Estimated by a model fitted to DFT

| formula | method | work per unit area to separate the interface into two free surfaces [J/m²] |
|---|---|---|
| Cmcm CrB(111) on P63/mmc WB2(0001) | ML-r²SCAN+rVV10 | 5.93 |
| I4/m Ti5Te4(100) on P4/mbm Hf3Si2(110) | ML-r²SCAN+rVV10 | 2.7 |